{"compound": "monoclinic Na3Np2US6", "space_group": "C2/m", "method": "ML-r2SCAN+rVV10", "ΔEf [eV atom⁻¹]": -1.85}
{"compound": "Mg15Lu", "space_group": "P-6m2", "method": "ML-r²SCAN", "ΔEf [eV atom⁻¹]": 0.01}